formula & theory & remark & result \\
\hline
Si$_{3}$Ni on an a-SiO$_{2}$ substrate & ML-r2SCAN & a learned potential made the glass & work of adhesion W$_{ad}$ for rigid separation 0.6 J/m² \\
82GeO$_{2}$·18HfO$_{2}$ glass & ML-r2SCAN+rVV10 & a learned potential made the glass & formation energy -2.1 eV/atom \\
non-crystalline Ti$_{52}$Mo$_{29}$Pd$_{19}$ & ML-r2SCAN & a learned potential made the glass; the modulus is about 15% above a fully relaxed glass's & Young modulus 107 GPa \\
Ge(100) grown on RbDyS$_{2}$(11$\bar{2}$0), coincidence cell 2 & ML-r2SCAN+rVV10 & this method failed a lab check & work of separation (WoS) 0.8 J/m² \\